Estimated by a model fitted to DFT

- diamond, sulfur substituting for carbon paired with an extra, interstitial sodium atom: ML-HSE06 (remark: shallow levels aren't counted) transition level for +3/+2 relative to the VBM 0.88 eV